crystal  method  remark  effective work function of the metal on the dielectric [eV]
Au3Ag on amorphous Al2O3 with 2 O/nm² between them  ML-r2SCAN  a learned potential made the glass; this method failed a lab check  5.64
CoTl on amorphous ZrO2  ML-r2SCAN  a learned potential made the glass; this method failed a lab check  4.01